- In0.375Ga0.625As–In0.1875Al0.8125As0.5625Sb0.4375 heterointerface (substrate: In0.625Al0.375As(001)): ML-HSE06+SOC (remark: this method failed a lab check) electron barrier from the first layer into the second 1.01 eV
- In0.4375Al0.5625As0.375P0.625–In0.0625Al0.9375As heterointerface (substrate: GaAs0.5625P0.4375(001)): ML-HSE06+SOC (remark: this method failed a lab check) hole barrier from the first layer into the second -0.06 eV